crystal & space group & system & method & remark & result \\
\hline
Ga$_{4}$Ge$_{3}$O$_{12}$ & P2/m & - & ML-r2SCAN meta-GGA & - & E$_{form}$ -1.94 eV/atom \\
Ag$_{3}$Sc & I4/mmm & - & ML-r2SCAN meta-GGA & - & incompressibility 98 GPa \\
TaNi$_{2}$Si(21$\bar{3}$0) & P6$_{3}$/mmc & - & ML-r2SCAN meta-GGA & - & WF 4.69 eV \\
Cs$_{4}$Cl$_{3}$F(101) & Cmmm & from the bulk band edges & ML-HSE06 hybrid DFT & - & ionization potential 6.47 eV \\
a-Te$_{0.54}$Hf$_{0.46}$O$_{2}$ & - & - & ML-r2SCAN meta-GGA & a learned potential made the glass & dielectric constant κ (static) 16.9 \\
CuFe$_{2}$O$_{3}$ & Pm & - & ML-r2SCAN meta-GGA & - & electronic contribution to the dielectric constant 8.2 \\
IrNbSi & Pnma & - & ML-r2SCAN meta-GGA & - & incompressibility 265 GPa \\
Rh$_{3}$Si gate electrode on Al$_{2}$O$_{3}$, interfacial oxygen 2 nm⁻² & - & - & ML-r2SCAN meta-GGA & a learned potential made the glass & work of separation W$_{sep}$ without relaxation 1.77 J m-2 \\